## TeSbNS₄ (P2₁)
ML-r2SCAN+rVV10 and r2SCAN results
polaron binding energy for holes: 49 meV

## Ga₂Zn₃Sc₃ (Cmcm)
ML-r²SCAN results
ε2^inter(1.25 eV): 30.5

## FeSr₃O₄ (C2/c)
ML-r2SCAN+U results
ΘCW: -80 K

## SnNi₄Si₃ (Pm)
ML-r²SCAN results
bulk modulus −V(∂P/∂V): 154 GPa

## Y7P3 (P63mc)
ML-r2SCAN+rVV10 results
stiffness coefficient c12: 47 GPa

## CaIr2Si (I41/amd)
ML-r²SCAN results
bulk modulus −V(∂P/∂V): 160 GPa

## a-Al-Si-O-N (cation ratio Al:Si = 55:45, N/(N+O) = 0.38)
ML-r2SCAN with HSE06's shift results
remark: a learned potential made the glass; this method failed a lab check
n (λ = 633 nm): 1.785

## Cs₂SiAs₂ (Ibam)
ML-r2SCAN+rVV10 results
estimated dE_g/d ln V: 0.34 eV